Estimates for ideal, clean interfaces

ML-predicted r2SCAN+rVV10 gives P63/mmc LiO(10-12) on Pa-3 RuTe2(110) a work of separation of 1.1 J/m². ML-predicted r2SCAN+rVV10 gives a film of orthorhombic Ag₃Sn(100) on tetragonal CaWO₄(101) (remark: this method failed a lab check: work of separation) a work of separation of 0.5 J/m². ML-predicted r2SCAN+rVV10 gives a film of tetragonal TiAl(101) on cubic ZnSe(110) (remark: this method failed a lab check: work of separation) a work of separation of 1.5 J/m². ML-predicted r2SCAN+rVV10 gives a film of tetragonal FePt(100) on cubic Bi₄Ge₃O₁₂(110) (remark: this method failed a lab check: work of separation) a work of separation of 1.6 J/m². ML-predicted r2SCAN+rVV10 gives a film of cubic MgAg(110) on tetragonal CuMnAs(100) a work of separation of 1.8 J/m². ML-predicted r2SCAN+rVV10 gives a film of hexagonal YGa₂(101̄1) on tetragonal TiH₂(101) a work of separation of 2 J/m². ML-predicted r2SCAN+rVV10 predicts that a film of cubic Pt(111) on trigonal Ag₂F(011̄1) has a work of separation of 2.2 J/m². ML-predicted r2SCAN+rVV10 predicts that a film of cubic RhSi(110) on cubic CsPbBr₃(110) (remark: this method failed a lab check: work of separation) has a work of separation of 0.5 J/m². ML-predicted r2SCAN+rVV10 gives a film of cubic BaMoO₃(110) on cubic NbRh₃(100) a work of separation of 2.2 J/m². ML-predicted r2SCAN+rVV10 gives a film of cubic TiRu(111) on orthorhombic Cu₃Sn(021) a work of separation of 3.7 J/m². ML-predicted r2SCAN+rVV10 gives Pa-3 PdAs2(110) on P4/mmm CoPt(100) a work of separation of 2.8 J/m². ML-predicted r2SCAN+rVV10 gives a film of tetragonal TiGa₃(001) on hexagonal VB₂(101̄2) a work of separation of 3.8 J/m². ML-predicted r2SCAN+rVV10 predicts that a film of tetragonal TiSb₂(112) on hexagonal LaCu₂(0001) has a work of separation of 2 J/m². ML-predicted r2SCAN+rVV10 gives a film of cubic TmTl(100) on TiSi₂(111) [Fddd] a work of separation of 2.9 J/m². ML-predicted r2SCAN+rVV10 predicts that a film of hexagonal AlB₂(101̄2) on tetragonal TaTe₄(100) has a work of separation of 0.7 J/m². ML-predicted r2SCAN+rVV10 predicts that a film of orthorhombic YGe(001) on cubic RuAl(111) has a work of separation of 4 J/m². ML-predicted r2SCAN+rVV10 gives Fm-3m Ir(110) on Fm-3m LiBr(100) (remark: this method failed a lab check: work of separation) a work of separation of 1 J/m². ML-predicted r2SCAN+rVV10 gives a film of monoclinic Cu₆Sn₅(001) on cubic LaMg₃(110) a work of separation of 2.1 J/m². ML-predicted r2SCAN+rVV10 predicts that a film of tetragonal BiOCl(001) on orthorhombic Bi₂SiO₅(110) has a work of separation of 0.2 J/m². ML-predicted r2SCAN+rVV10 gives C2/m Hf2Te(001) on P63/mmc AuSn(0001) a work of separation of 1.4 J/m². ML-predicted r2SCAN+rVV10 gives a film of rhombohedral Ti₅Al₂C₃(0001) on rhombohedral RbHoS₂(0001) (remark: this method failed a lab check: work of separation) a work of separation of 0.3 J/m². ML-predicted r2SCAN+rVV10 predicts that Cmc21 MoP2(010) on P6/mmm HfB2(10-11) has a work of separation of 2.1 J/m². ML-predicted r2SCAN+rVV10 predicts that a film of cubic YH₂(110) on hexagonal C(0001) has a work of separation of 1 J/m². ML-predicted r2SCAN+rVV10 gives a film of cubic Pt(111) on cubic Ge(100) (remark: this method failed a lab check: work of separation) a work of separation of 3.2 J/m². ML-predicted r2SCAN+rVV10 gives a film of orthorhombic Hf₃AlN(001) on hexagonal ZnO(101̄0) (remark: this method failed a lab check: work of separation) a work of separation of 2.5 J/m². ML-predicted r2SCAN+rVV10 gives the MoO₃(100) (molybdite type)–Ga(010) interface (remark: this method failed a lab check: a work of adhesion's change between two substrates) a work of separation of 1 J/m². ML-predicted r2SCAN+rVV10 gives P-421c Pd4Se(100) on P63/mmc YCuO2(10-10) (remark: this method failed a lab check: work of separation) a work of separation of 1.4 J/m². ML-predicted r2SCAN+rVV10 gives a film of cubic ZrMo₂(111) on hexagonal Os(0001) a work of separation of 6.2 J/m². ML-predicted r2SCAN+rVV10 gives P4/mmm CoPt(100) on P-6m2 MoC(11-20) a work of separation of 3.9 J/m². ML-predicted r2SCAN+rVV10 predicts that a film of rhombohedral Ni₃C(112̄3) on hexagonal NbAu₂(101̄0) has a work of separation of 4.6 J/m². ML-predicted r2SCAN+rVV10 predicts that a film of orthorhombic Zr₃AlN(001) on cubic FeSi(100) (remark: this method failed a lab check: work of separation) has a work of separation of 3.9 J/m². ML-predicted r2SCAN+rVV10 gives a film of tetragonal Ta₂Si(211) on cubic Al(100) a work of separation of 3.4 J/m².